Estimates, from a fitted model

Columns: ML-estimated Debye θ [kelvin]; ML-estimated formation enthalpy [eV/at.]; ML-estimated elastic modulus [GPa]; ML-estimated T_m [kelvin]
Rh7Sn = 410 -0.14 290 2000
Cu0.88Pt0.12 = 320 -0.07 150 1300
LiAl0.85Zn0.15 = 490 -0.20 76 890
Ta2Ru4Br10O = 140 -0.80 26 780
BaCo2Sb2 = 250 -0.47 80 1400
ZrTaSc = 240 -0.06 100 1900
Ba4SrAs3 (space group Pnma) = 180 -1.20 43 1600
LaH6Ge6 = 310 -0.09 63 700
Mo0.1Ru0.9 = 510 -0.03 450 2300
Sb0.2Sc2.8InS = 320 -1.19 110 1800
Eu1.8Ag1.2Ga4Ni4 = 260 -0.44 100 1200
ScNi2Mg = 370 -0.35 110 1300
Ir0.81Mo0.19 = 410 -0.20 507 2600
Fe0.6Cr0.4As2 = 420 -0.24 210 1200
Eu2Te2O7 = 310 -2.33 100 1400
Ti6Al5 = 510 -0.37 190 1700
BaOs4P3 = 290 -0.44 190 2100
Cu6Y = 340 -0.17 130 1300
NdCoP = 330 -1.10 140 1800
SbFePO = 320 -0.83 110 1200
Ca2CuWO6 = 430 -2.53 170 2000
Au0.61Pd0.39 = 210 -0.10 110 1400
LuGa5Ni = 310 -0.46 130 1100
TmCr6Ni6 = 410 -0.09 190 1500